Estimated by a model fitted to DFT

TiN (100) (Fm-3m) deposited on Pd3Te2 (010) (Cmcm) by ML-predicted r2SCAN+rVV10 → work of separation 1.47 J/m²
Pt3Ge (112) (I4/mcm) deposited on NdHg (110) (Pm-3m) by ML-predicted r2SCAN+rVV10 → work of separation 3.48 J/m²